# Neural-network predictions for real and hypothetical materials

We ran ML-r2SCAN+rVV10 on the R-3m CuAlO2(01-12)/I-42m Cu2CdGeTe4(110) interface and found that its interfacial dipole is -0.5 eV.

We ran ML-r2SCAN+rVV10 on the P6_3/mmc Pt2B(0001)/Fm-3m RbCl(100) interface, coincidence cell 2 and found that its interfacial dipole is 2.1 eV.

When the P2_13 RuSi(100)/F-43m BeSe(100) interface is calculated with ML-r2SCAN+rVV10, the interfacial dipole is -0.5 eV.

When R-3c TeO3(01-12) on R-3m KLaO2(10-14) is calculated with ML-r2SCAN+rVV10, the interfacial dipole is 3.9 eV.

We ran ML-r2SCAN+rVV10 on the Pm-3m Sc3InN(111)/Pnma SnSe(100) interface and found that its interfacial dipole is 0.5 eV.

We ran ML-r2SCAN+rVV10 on the Pbam Ru5Si3(100)/F-43m BeTe(110) interface and found that its interfacial dipole is -0.1 eV.

We ran ML-r2SCAN+rVV10 on Im-3m K(110) on P63mc CdSe(0001)A and found that its interfacial dipole is -1.8 eV.

We ran ML-r2SCAN+rVV10 on the Im-3m Ta(111)/6H SiC(0001)A interface, coincidence cell 2 and found that its interfacial dipole is -0.6 eV.

When the C2/c Li3TaO4(001)/P-3m1 MgO2H2(0001) interface is calculated with ML-r2SCAN+rVV10, the interfacial dipole is 2.1 eV.

We ran ML-r2SCAN+rVV10 on the I4_122 CdAs2(110)/Pnnm FeP2(001) interface and found that its interfacial dipole is -1.0 eV.

We ran ML-r2SCAN+rVV10 on the P-1 Cr2Se9(010)/R3m MoS2(0001) interface and found that its interfacial dipole is -0.1 eV.

We ran ML-r2SCAN+rVV10 on the Immm Rb2PtS2(011)/P-3m1 La2O2S(0001) interface and found that its interfacial dipole is -1.0 eV.

When Pnma NdGaO3(001) on P42/mnm SnO2(100) is calculated with ML-r2SCAN+rVV10, the interfacial dipole is -1.8 eV.

When the P-6m2 WC(10-11)/I-4 InPS4(100) interface is calculated with ML-r2SCAN+rVV10, the interfacial dipole is -1.3 eV.

We ran ML-r2SCAN+rVV10 on R-3m Bi2Te3(0001) on Immm Sr2PdO3(001) and found that its interfacial dipole is 1.4 eV.

We ran ML-r2SCAN+rVV10 on the C2/c CaAl4O7(100)/Pbcm TlF(001) interface and found that its interfacial dipole is 0.0 eV.

When the Immm RbO(011)/R-3m CdCN2(11-20) interface, coincidence cell 3 is calculated with ML-r2SCAN+rVV10, the interfacial dipole is -1.7 eV.

When the Fm-3m BaTe(100)/P2/c GdTaO4(001) interface is calculated with ML-r2SCAN+rVV10, the interfacial dipole is -0.7 eV.

We ran ML-r2SCAN+rVV10 on Fm-3m CsF(100) on Fm-3m Li2Te(110) and found that its interfacial dipole is -2.4 eV.

We ran ML-r2SCAN+rVV10 on the Pm-3m BaMoO3(100)/I-42d CdSnAs2(100) interface and found that its interfacial dipole is -1.3 eV.

When the Pnma Ca2GeO4(101)/Ibam Ba2ZnBi2(010) interface is calculated with ML-r2SCAN+rVV10, the interfacial dipole is -1.5 eV.

When I4/mmm Sr4As2O(001) on I-42d CuAlTe2(110) is calculated with ML-r2SCAN+rVV10, the interfacial dipole is -1.6 eV.

We ran ML-r2SCAN+rVV10 on the Fm-3m TaC(100)/P-3m1 La2O3(01-11) interface and found that its interfacial dipole is 1.3 eV.

We ran ML-r2SCAN+rVV10 on the P-3m1 Sb2Te(0001)/R-3 Ba2BiSbO6(11-20) interface and found that its interfacial dipole is 0.4 eV.